1. a-B₃₃N₃₂H₂₈Si₇ (ρ = 1.893 g/cm³): ML-r2SCAN+rVV10 (remark: a learned potential made the glass) formation energy -0.66 eV/atom
2. manganese monosilicide deposited on gallium arsenide (001): ML-r²SCAN interface energy 2.25 J/m²